# Approximate values from a learned model (not first-principles results)

With ML-r²SCAN+rVV10, we obtain for cubic Li₃OCl (No. 221) a phonon contribution to the Helmholtz free energy (T = 50 K) of 61 meV per atom.
Calculations on monoclinic Ta₂PdSe₇ (No. 12) with ML-r²SCAN+rVV10 yield a ΔE_f with SOC of -0.7 eV atom⁻¹.
With ML-r2SCAN meta-GGA, we obtain for SrCaHf2Si2O10 (Cmcm) a vibrational energy at 0 K of 77 meV per atom.
With ML-r2SCAN meta-GGA, we obtain for hexagonal BaV₂Cr₈Fe₃Cu₉ (No. 191) a mean vibrational frequency of 179 1/cm.